compound	method	remark	result
In0.8125Ga0.1875As/CdS on InP(001)	ML-HSE06+SOC	this method failed a lab check	Ev(In₀.₈₁₂₅Ga₀.₁₈₇₅As) - Ev(CdS) 1.43 eV
CdSe/GaAs₀.₄₃₇₅Sb₀.₅₆₂₅, coherently strained to (001)-oriented ZnTe	ML-HSE06+SOC	this method failed a lab check	Ev(CdSe) - Ev(GaAs₀.₄₃₇₅Sb₀.₅₆₂₅) -1.28 eV
In0.5Ga0.5As0.0625Sb0.9375/In0.625Al0.375As0.875P0.125 on GaSb(001)	ML-HSE06+SOC	this method failed a lab check	Ev(In₀.₅Ga₀.₅As₀.₀₆₂₅Sb₀.₉₃₇₅) - Ev(In₀.₆₂₅Al₀.₃₇₅As₀.₈₇₅P₀.₁₂₅) 0.79 eV
GaAs₀.₆₈₇₅P₀.₃₁₂₅/MgS, coherently strained to (001)-oriented ZnSe	ML-HSE06+SOC	this method failed a lab check	Ev(GaAs₀.₆₈₇₅P₀.₃₁₂₅) - Ev(MgS) 2.45 eV
GaP₀.₁₈₇₅Sb₀.₈₁₂₅/GaSb, coherently strained to (110)-oriented InAs	ML-HSE06+SOC	this method failed a lab check	Ev(GaP₀.₁₈₇₅Sb₀.₈₁₂₅) - Ev(GaSb) -0.09 eV
AlAs/In₀.₁₈₇₅Ga₀.₈₁₂₅As₀.₇₅P₀.₂₅, coherently strained to (001)-oriented Al₀.₉₃₇₅Ga₀.₀₆₂₅P	ML-HSE06+SOC	this method failed a lab check	Ev(AlAs) - Ev(In₀.₁₈₇₅Ga₀.₈₁₂₅As₀.₇₅P₀.₂₅) -0.54 eV
Al0.75Ga0.25Sb/In0.625Al0.1875Ga0.1875As0.4375Sb0.5625 on InAs(001)	ML-HSE06+SOC	this method failed a lab check	Ev(Al₀.₇₅Ga₀.₂₅Sb) - Ev(In₀.₆₂₅Al₀.₁₈₇₅Ga₀.₁₈₇₅As₀.₄₃₇₅Sb₀.₅₆₂₅) -0.06 eV
In₀.₃₁₂₅Ga₀.₆₈₇₅P/In₀.₃₁₂₅Al₀.₆₈₇₅P, coherently strained to (001)-oriented GaAs	ML-HSE06+SOC	this method failed a lab check	Ev(In₀.₃₁₂₅Ga₀.₆₈₇₅P) - Ev(In₀.₃₁₂₅Al₀.₆₈₇₅P) 0.38 eV
In0.8125Ga0.1875As/In0.25Al0.75As0.875Sb0.125 on InP(001)	ML-HSE06+SOC	this method failed a lab check	Ev(In₀.₈₁₂₅Ga₀.₁₈₇₅As) - Ev(In₀.₂₅Al₀.₇₅As₀.₈₇₅Sb₀.₁₂₅) 0.27 eV
In₀.₁₈₇₅Ga₀.₈₁₂₅Sb/Al₀.₅Ga₀.₅As₀.₁₂₅Sb₀.₈₇₅, coherently strained to (001)-oriented InP	ML-HSE06+SOC	this method failed a lab check	Ev(In₀.₁₈₇₅Ga₀.₈₁₂₅Sb) - Ev(Al₀.₅Ga₀.₅As₀.₁₂₅Sb₀.₈₇₅) 0.40 eV
GaAs₀.₃₇₅Sb₀.₆₂₅/Al₀.₃₁₂₅Ga₀.₆₈₇₅Sb, coherently strained to (001)-oriented InP	ML-HSE06+SOC	this method failed a lab check	Ev(GaAs₀.₃₇₅Sb₀.₆₂₅) - Ev(Al₀.₃₁₂₅Ga₀.₆₈₇₅Sb) -0.20 eV
GaAs0.125Sb0.875/In0.3125Al0.6875Sb on In0.625Al0.375As(110)	ML-HSE06+SOC	this method failed a lab check	Ev(GaAs₀.₁₂₅Sb₀.₈₇₅) - Ev(In₀.₃₁₂₅Al₀.₆₈₇₅Sb) 0.05 eV
AlSb/Al₀.₆₂₅Ga₀.₃₇₅P, coherently strained to (001)-oriented In₀.₁₂₅Ga₀.₈₇₅As	ML-HSE06+SOC	this method failed a lab check	Ev(AlSb) - Ev(Al₀.₆₂₅Ga₀.₃₇₅P) 1.22 eV
Al₀.₆₈₇₅Ga₀.₃₁₂₅As₀.₃₇₅Sb₀.₆₂₅/In₀.₄₃₇₅Al₀.₅₆₂₅Sb, coherently strained to (001)-oriented In₀.₈₇₅Ga₀.₁₂₅Sb	ML-HSE06+SOC	this method failed a lab check	Ev(Al₀.₆₈₇₅Ga₀.₃₁₂₅As₀.₃₇₅Sb₀.₆₂₅) - Ev(In₀.₄₃₇₅Al₀.₅₆₂₅Sb) 0.09 eV
Al₀.₅Ga₀.₅As₀.₅P₀.₅/Al₀.₃₇₅Ga₀.₆₂₅As, coherently strained to (110)-oriented Ge	ML-HSE06+SOC	this method failed a lab check	Ev(Al₀.₅Ga₀.₅As₀.₅P₀.₅) - Ev(Al₀.₃₇₅Ga₀.₆₂₅As) -0.25 eV
GaP/Al0.3125Ga0.6875As0.5P0.5 on GaAs(001)	ML-HSE06+SOC	this method failed a lab check	Ev(GaP) - Ev(Al₀.₃₁₂₅Ga₀.₆₈₇₅As₀.₅P₀.₅) 0.05 eV
In₀.₃₁₂₅Al₀.₆₈₇₅As/Al₀.₀₆₂₅Ga₀.₉₃₇₅Sb, coherently strained to (001)-oriented GaAs	ML-HSE06+SOC	this method failed a lab check	Ev(In₀.₃₁₂₅Al₀.₆₈₇₅As) - Ev(Al₀.₀₆₂₅Ga₀.₉₃₇₅Sb) -1.37 eV
In0.25Ga0.75As/Al0.5625Ga0.4375As0.625Sb0.375 on InP(001)	ML-HSE06+SOC	this method failed a lab check	Ev(In₀.₂₅Ga₀.₇₅As) - Ev(Al₀.₅₆₂₅Ga₀.₄₃₇₅As₀.₆₂₅Sb₀.₃₇₅) 0.00 eV
In0.375Ga0.625As/Al0.4375Ga0.5625As0.25Sb0.75 on GaP(001)	ML-HSE06+SOC	this method failed a lab check	Ev(In₀.₃₇₅Ga₀.₆₂₅As) - Ev(Al₀.₄₃₇₅Ga₀.₅₆₂₅As₀.₂₅Sb₀.₇₅) -0.63 eV
GaAs₀.₅Sb₀.₅/In₀.₆₂₅Ga₀.₃₇₅As, coherently strained to (001)-oriented InP	ML-HSE06+SOC	this method failed a lab check	Ev(GaAs₀.₅Sb₀.₅) - Ev(In₀.₆₂₅Ga₀.₃₇₅As) 0.34 eV
In₀.₁₂₅Ga₀.₈₇₅As/Al₀.₁₂₅Ga₀.₈₇₅As, coherently strained to (001)-oriented In₀.₁₂₅Ga₀.₈₇₅As	ML-HSE06+SOC	this method failed a lab check	Ev(In₀.₁₂₅Ga₀.₈₇₅As) - Ev(Al₀.₁₂₅Ga₀.₈₇₅As) 0.07 eV
In0.625Ga0.375As0.6875P0.3125/CdS on InP(110)	ML-HSE06+SOC	this method failed a lab check	Ev(In₀.₆₂₅Ga₀.₃₇₅As₀.₆₈₇₅P₀.₃₁₂₅) - Ev(CdS) 1.29 eV
MgS/In₀.₀₆₂₅Ga₀.₉₃₇₅As₀.₆₂₅Sb₀.₃₇₅, coherently strained to (001)-oriented MgS₀.₈₇₅Se₀.₁₂₅	ML-HSE06+SOC	this method failed a lab check	Ev(MgS) - Ev(In₀.₀₆₂₅Ga₀.₉₃₇₅As₀.₆₂₅Sb₀.₃₇₅) -2.49 eV
In₀.₆₂₅Al₀.₃₇₅As₀.₇₅P₀.₂₅/GaAs₀.₀₆₂₅Sb₀.₉₃₇₅, coherently strained to (001)-oriented InAs	ML-HSE06+SOC	this method failed a lab check	Ev(In₀.₆₂₅Al₀.₃₇₅As₀.₇₅P₀.₂₅) - Ev(GaAs₀.₀₆₂₅Sb₀.₉₃₇₅) -0.70 eV